Properties predicted by machine learning (not first-principles results)

When Li3BO3 (lithium orthoborate) (P32, #145) is calculated with ML-r²SCAN, the band gap Eg neglecting spin-orbit coupling (r2SCAN) is 6.07 eV.

We ran ML-r²SCAN on Ir4BaSb12 (Im-3, #204) and found that its reflectivity (450 nm) is 55.0 %.